Estimates for ideal, clean interfaces

We ran ML-predicted r2SCAN+rVV10 on tetragonal AgGaS₂(101) grown on cubic NbRuSb(110) and found that its work of separation is 1.71 J/m².
We ran ML-predicted r2SCAN+rVV10 on hexagonal WS₂(0001) grown on cubic CsPbCl₃(110) and found that its work of separation is 0.21 J/m².
When orthorhombic RbO(011) grown on rhombohedral KDyS₂(10-11) is calculated with ML-predicted r2SCAN+rVV10, the work of separation is 0.47 J/m².
When Mo(110)/NiSi₂(110) is calculated with ML-predicted r2SCAN+rVV10 (remark: this method has passed no lab check, and failed one on pairs that react), the work of separation is 4.35 J/m².
We ran ML-predicted r2SCAN+rVV10 on Ti(0001) on YB-ended YB2(11−21) (aluminium diboride structure) (remark: this method has passed no lab check, and failed one on pairs that react) and found that its work of separation is 4 J/m².
We ran ML-predicted r2SCAN+rVV10 on CsCl-type SmRh(100) grown on tetragonal Ta₅Si₃(110) and found that its work of separation is 5.01 J/m².
When fcc Ni(100) grown on orthorhombic SiS₂(110) is calculated with ML-predicted r2SCAN+rVV10 (remark: this method failed a lab check: work of separation), the work of separation is 1.35 J/m².
We ran ML-predicted r2SCAN+rVV10 on fcc Cu(110) grown on tetragonal BiOF(001) (remark: this method failed a lab check: work of separation) and found that its work of separation is 0.96 J/m².
We ran ML-predicted r2SCAN+rVV10 on chalcopyrite MgGeP₂(001) grown on rocksaline MgMoN₂(10-12) and found that its work of separation is 1.99 J/m².
When orthorhombic CuTe(001) grown on tetragonal MgF₂(100) is calculated with ML-predicted r2SCAN+rVV10 (remark: this method failed a lab check: work of separation), the work of separation is 0.21 J/m².
We ran ML-predicted r2SCAN+rVV10 on P-3m1 CaO2H2(0001) on P-3m1 BaMg2Sb2(0001) and found that its work of separation is 0.57 J/m².
We ran ML-predicted r2SCAN+rVV10 on Au(111) on Ni2Si(101) (Co2Si structure) (remark: this method has passed no lab check, and failed one on pairs that react) and found that its work of separation is 2.74 J/m².
When hexagonal Pm(0001) grown on rock-salt LiI(100) is calculated with ML-predicted r2SCAN+rVV10 (remark: this method failed a lab check: work of separation), the work of separation is 0.7 J/m².
When cubic Ca(110) grown on CsCl-type ThTe(111) is calculated with ML-predicted r2SCAN+rVV10, the work of separation is 1.22 J/m².
We ran ML-predicted r2SCAN+rVV10 on bcc Na(110) grown on hexagonal LaGa₂(0001) and found that its work of separation is 1.37 J/m².
When Fd-3m LiZn(110) on Imma BaPbO3(121) is calculated with ML-predicted r2SCAN+rVV10 (remark: this method failed a lab check: work of separation), the work of separation is 3.4 J/m².